# A fitted model's guesses for possibly hypothetical materials (not first-principles results)

When SrAl7Si7N14F9 (P1, #1) is calculated with ML-r²SCAN, the shear modulus is 56 GPa.
When LaN6 (P6_3/mmc, #194) is calculated with ML-r2SCAN+rVV10, the shear modulus is 17.8 GPa.